Values estimated by a neural network (not simulated directly).

Crystal  Space group  System  Theory  Remark  Result
InLaTe2  I41/amd  -  ML-HSE06 hybrid DFT  -  electronic part of the relative permittivity (ε_el) 12.3
Pb2NbO8Se2Cl(10-2)  P21  from the bulk band edges  ML-r2SCAN meta-GGA  -  ionization potential 6.99 eV
NbNaCsOF5  P4/nmm  -  ML-r2SCAN meta-GGA  -  static relative permittivity 6.07
GeAt2(0001)  P-3m1  -  an ML model of the study of adsorption in HSE06+D4 (starting from r2SCAN's structures)  -  HSE06-D4 E_ad of O 2.45 eV
tetragonal SrO2 (001)/orthorhombic AlGaN2 (010) [wurtzite (10-10)] interface, coincidence cell 2  -  -  ML-r2SCAN+rVV10 with HSE06 band edges  -  valence band offset E_v(film) − E_v(substrate) -0.54 eV
ZrGaSc3  P63/mmc  -  ML-r2SCAN meta-GGA  -  formation energy from the elements -0.27 eV/atom
amorphous Pb14As11Si60Se15  -  -  ML-r2SCAN+rVV10  a learned potential made the glass  formation energy per atom (E_form) -0.01 eV/atom
CuZrO3  R-3  (01-15) surface  ML-r2SCAN meta-GGA  -  surface energy σ 0.88 J m⁻²
V3Tl2O8  C2/m  300 K  ML-r2SCAN+U  -  lattice contribution to thermal conductivity in the isotopically pure limit 1.62 W m⁻¹ K⁻¹
rhombohedral Sb (0001)/monoclinic SrBi2O4 (100) Schottky contact  -  -  ML-r2SCAN+rVV10 with HSE06 band edges  this method failed a lab check  n-type SBH 2.12 eV
melt-quenched amorphous Si0.97Sc0.03O1.1N0.59  -  -  an ML model of a learned potential  -  density 2.61 g/cm³
Zr12CoCa7O32  Cm  300 K  ML-r2SCAN meta-GGA  -  lattice contribution to thermal conductivity in the isotopically pure limit 4.5 W m⁻¹ K⁻¹
LaRu2 on β-Ga2O3 (100)  -  -  ML-r2SCAN meta-GGA  -  specific interfacial energy -3.15 J m⁻²
orthorhombic Ca2Si (100)/rhombohedral AgScO2 (01-12) interface  -  -  ML-r2SCAN+rVV10 with HSE06 band edges  -  valence band offset E_v(film) − E_v(substrate) 2.75 eV
Pt4Ge3Sb2Se3(010)  P-1  -  ML-r2SCAN+rVV10  -  surface energy σ 1.11 J m⁻²
amorphous Ge46In30Zn24 oxide  -  -  ML-r2SCAN+rVV10  a learned potential made the glass  formation energy per atom (E_form) -1.73 eV/atom
In2LaN3  P1  -  ML-r2SCAN meta-GGA  -  estimated energy band gap 0.90 eV
monolayer ZrS3 on IrTe2  -  -  ML-r2SCAN+rVV10 with HSE06 band edges  this method failed a lab check  n-type SBH 0.43 eV
Ir2CdO4  Fd-3m  temperature: 300  ML-r2SCAN meta-GGA  -  r2SCAN-BTE orientationally averaged lattice thermal conductivity at 300 K in the isotopically pure limit 24.1 W m⁻¹ K⁻¹
Li4Tl8As4I3Br21  P2/m  -  ML-r2SCAN+rVV10  -  effective mass of electrons 0.67 m0
AuIn2 (111) contact to single-layer GeSe  -  -  ML-r2SCAN+rVV10 with HSE06 band edges  this method failed a lab check  n-type SBH 0.81 eV
orthorhombic PtGe2 (101)/PbFCl-type BaHCl (001) Schottky contact  -  -  ML-r2SCAN+rVV10 with HSE06 band edges  this method failed a lab check  n-type SBH 2.22 eV
K3DySc3TlS8  C2/c  -  ML-GW (G0W0 from r2SCAN)  4f levels left out  estimated energy band gap 3.00 eV
CdZnGe2P4  I-4  P vacancy  ML-DD-RSH-CAM  further charges may be stable  (+/0) level relative to the valence band maximum 0.51 eV
cubic ZrMo2 (100)/orthorhombic Sr2SnS4 (100) Schottky contact  -  -  ML-r2SCAN+rVV10 with HSE06 band edges  this method failed a lab check  n-type SBH 0.83 eV
Ti2HfO5  Cmc21  -  ML-r2SCAN+U  -  hole effective mass m_p* 9.1 m0
amorphous Ni94Zn6 oxynitride with 25% N  -  -  ML-r2SCAN meta-GGA  a learned potential made the glass  static dielectric constant 14.2
Fm-3m NaF(100) on C2/m In2Ge2O7(010)  -  -  ML-r2SCAN+rVV10 with HSE06 band edges  -  valence band offset E_v(film) − E_v(substrate) -1.73 eV
La2BeBa2N6  P21  -  ML-r2SCAN meta-GGA  -  effective mass of electrons 1.44 m0
melt-quenched amorphous Ge29Sb17Te54 (at.%)  -  -  ML-r2SCAN+rVV10  a learned potential made the glass  formation energy per atom (E_form) 0.05 eV/atom
Fe2RbS3  P21/m  -  ML-r2SCAN and HSE06  -  static relative permittivity 9.3
melt-quenched amorphous Al0.4Hf0.34Y0.26O0.77N0.6  -  -  ML-r2SCAN+rVV10  a learned potential made the glass  density 6.25 g/cm³